## Ba2Zn2Ga3 in C2/m, No. 12
ML-r2SCAN results
imaginary part of the interband dielectric function at 2 eV: 15.4

## Sr2Ca16Zn5Ni5Sn4 in I-43m, No. 217
ML-r2SCAN results
imaginary part of the interband dielectric function at 2 eV: 15.0

## GdCoIn2Te in P4/mmm, No. 123
ML-r²SCAN+rVV10 results
imaginary part of the interband dielectric function at 2 eV: 17.6

## CaZn4Sn2 in Cmmm, No. 65
ML-r2SCAN results
imaginary part of the interband dielectric function at 2 eV: 29.6

## SrZr3Sc3Mn8Cu in P4/mmm, No. 123
ML-r2SCAN results
imaginary part of the interband dielectric function at 2 eV: 14.6

## CeNaCo2As2O2 in P4mm, No. 99
ML-r2SCAN results
imaginary part of the interband dielectric function at 2 eV: 8.9

## GdAuSb in P63/mmc
ML-r2SCAN results
imaginary part of the interband dielectric function at 2 eV: 23.9

## VCd in Pm-3m
ML-r2SCAN results
imaginary part of the interband dielectric function at 2 eV: 22.4

## Ti3Zr2Co in Cmmm
ML-r2SCAN results
imaginary part of the interband dielectric function at 2 eV: 24.6

## Ba6In2NiRh in Fm-3m, No. 225
ML-r2SCAN results
imaginary part of the interband dielectric function at 2 eV: 11.8

## Zr5PtC6 in P6_222, No. 180
ML-r2SCAN results
imaginary part of the interband dielectric function at 2 eV: 15.7

## Ni5Rh2 in C2/c
ML-r2SCAN results
imaginary part of the interband dielectric function at 2 eV: 28.2

## LaIrAl4 in Cmcm, No. 63
ML-r2SCAN results
imaginary part of the interband dielectric function at 2 eV: 19.5

## Y3ZrTi6Co7 in P2_1, No. 4
ML-r2SCAN results
imaginary part of the interband dielectric function at 2 eV: 24.6

## Mn3CoP2 in Pmc2_1, No. 26
ML-r2SCAN results
imaginary part of the interband dielectric function at 2 eV: 22.6

## AuN2Ga2 in P4/mbm, No. 127
ML-r2SCAN results
imaginary part of the interband dielectric function at 2 eV: 2.93

## Sr2SiPPt4 in Imm2, No. 44
ML-r2SCAN results
imaginary part of the interband dielectric function at 2 eV: 13.0

## YbMnW2O8 in P2/c
ML-r2SCAN results
imaginary part of the interband dielectric function at 2 eV: 0.545

## Zr2NiAsP in P6_3/mmc, No. 194
ML-r2SCAN results
imaginary part of the interband dielectric function at 2 eV: 18.6

## Pd3CoMg2 in P4/mmm, No. 123
ML-r2SCAN results
imaginary part of the interband dielectric function at 2 eV: 16.3

## Zr5Ga2 in C2/c, No. 15
ML-r2SCAN results
imaginary part of the interband dielectric function at 2 eV: 21.2

## Ca2Pd2Si in C2/c
ML-r2SCAN results
imaginary part of the interband dielectric function at 2 eV: 14.6

## Ti4Cu15In in Pmm2
ML-r2SCAN results
imaginary part of the interband dielectric function at 2 eV: 18.3

## Ca2Ir2Cu in C2/c, No. 15
ML-r2SCAN results
imaginary part of the interband dielectric function at 2 eV: 15.7